Estimates for ideal, clean interfaces

crystal & method & remark & result \\
\hline
cubic AlP(110) on a cubic Y2O3(110) substrate & ML-r²SCAN+rVV10 & - & ideal work of separation (W_sep) 2.12 J m⁻² \\
cubic antiperovskite Ca3PN(100) on a tetragonal BaS3(001) substrate & ML-r²SCAN+rVV10 & - & ideal work of separation (W_sep) 1.4 J m⁻² \\
Ni(001) on diamond-structured C(001) & ML-r²SCAN+rVV10 & this method failed its lab check & separation work 3.68 J m⁻² \\
cubic CoGa(111) on a rhombohedral NaInSe2(10-11) substrate & ML-r²SCAN+rVV10 & this method failed a lab check: work of separation & ideal work of separation (W_sep) 1.42 J m⁻² \\
Fm-3m Au(100) on Pnnm CaCl2(010) & ML-r²SCAN+rVV10 & this method failed a lab check: work of separation & ideal work of separation (W_sep) 0.45 J m⁻² \\
P63/mmc WS2(0001) on R-3m SrCN2(11-20) & ML-r²SCAN+rVV10 & - & ideal work of separation (W_sep) 0.39 J m⁻² \\
hexagonal AlB2(0001) on an α-W(110) substrate & ML-r²SCAN+rVV10 & - & ideal work of separation (W_sep) 5.07 J m⁻² \\
Im-3m Fe(110) on I4/mmm TaNi2(112) & ML-r²SCAN+rVV10 & - & ideal work of separation (W_sep) 4.28 J m⁻² \\
cubic Co2MnGa(110) on an orthorhombic P2O5(100) substrate & ML-r²SCAN+rVV10 & this method failed a lab check: work of separation & ideal work of separation (W_sep) 0.55 J m⁻² \\
tetragonal BaMoO4(112) on a tetragonal Tb2O2Te(102) substrate & ML-r²SCAN+rVV10 & - & ideal work of separation (W_sep) 0.93 J m⁻² \\
cubic NbO(100) on a hexagonal TaB2(10-11) substrate & ML-r²SCAN+rVV10 & - & ideal work of separation (W_sep) 3.69 J m⁻² \\
P63/mmc Re(10-11) on P63/mcm Y5Ge3(10-10) & ML-r²SCAN+rVV10 & - & ideal work of separation (W_sep) 3.93 J m⁻² \\
orthorhombic YSi(001) on a cubic TiC(100) substrate & ML-r²SCAN+rVV10 & - & ideal work of separation (W_sep) 1.94 J m⁻² \\
Cu3Au(111) on BaSO4(100) & ML-r²SCAN+rVV10 & this method failed a lab check: a work of adhesion's change between two substrates & separation work 0.51 J m⁻² \\
tetragonal WSi2(110) on a rhombohedral Bi2Te3(0001) substrate & ML-r²SCAN+rVV10 & this method failed a lab check: work of separation & ideal work of separation (W_sep) 1.48 J m⁻² \\
L12 Ni3Si(110) on a monoclinic Nb2Se(100) substrate & ML-r²SCAN+rVV10 & - & ideal work of separation (W_sep) 3.22 J m⁻² \\
rhombohedral Bi4Se3(0001) on a cubic CoSi2(111) substrate & ML-r²SCAN+rVV10 & - & ideal work of separation (W_sep) 0.78 J m⁻² \\
cubic ScPd3(111) on a TiSi2(010) [Fddd] substrate & ML-r²SCAN+rVV10 & - & ideal work of separation (W_sep) 3.32 J m⁻² \\
Al3Sc(111) on B-ended TiB2(0001) & ML-r²SCAN+rVV10 & this method has passed no lab check, and failed one on pairs that react & separation work 3.86 J m⁻² \\
P6/mmm YB2(11-20) on P63/mmc PtSn(10-11) & ML-r²SCAN+rVV10 & - & ideal work of separation (W_sep) 2.98 J m⁻² \\
orthorhombic BaI2(001) on a monoclinic HfS3(001) substrate & ML-r²SCAN+rVV10 & - & ideal work of separation (W_sep) 0.23 J m⁻² \\
rhombohedral Cs2O(0001) on a SiC(111)A [F-43m] substrate & ML-r²SCAN+rVV10 & - & ideal work of separation (W_sep) 0.78 J m⁻² \\
orthorhombic TaNi3(010) on a hexagonal YB2(10-11) substrate & ML-r²SCAN+rVV10 & - & ideal work of separation (W_sep) 4.1 J m⁻² \\
Pm-3n Nb3Sn(110) on Fd-3m HfW2(110) & ML-r²SCAN+rVV10 & - & ideal work of separation (W_sep) 6.88 J m⁻² \\
hexagonal C(0001) on a rhombohedral Bi2Te2S(0001) substrate & ML-r²SCAN+rVV10 & this method failed a lab check: work of separation & ideal work of separation (W_sep) 0.3 J m⁻² \\
Fm-3m Rh(111) on Imma BaAg2(011) & ML-r²SCAN+rVV10 & - & ideal work of separation (W_sep) 2.38 J m⁻² \\
Sr(001) on MoC(10−11) & ML-r²SCAN+rVV10 & this method has passed no lab check, and failed one on pairs that react & separation work 1.79 J m⁻² \\
tetragonal AgGaS2(101) on a tetragonal Ba2ZrO4(001) substrate & ML-r²SCAN+rVV10 & - & ideal work of separation (W_sep) 0.89 J m⁻² \\
orthorhombic CaTi2O4(001) on an orthorhombic TiGe2(010) substrate & ML-r²SCAN+rVV10 & - & ideal work of separation (W_sep) 1.43 J m⁻² \\
V(110) on C54-structured TiSi2(111) & ML-r²SCAN+rVV10 & this method has passed no lab check, and failed one on pairs that react & separation work 4.2 J m⁻² \\
cubic Laves phase PrMg2(110) on a cubic Pd13Te3(100) substrate & ML-r²SCAN+rVV10 & - & ideal work of separation (W_sep) 3.47 J m⁻² \\
tetragonal TaRu(110) on a hexagonal AlB2(0001) substrate & ML-r²SCAN+rVV10 & - & ideal work of separation (W_sep) 4.54 J m⁻² \\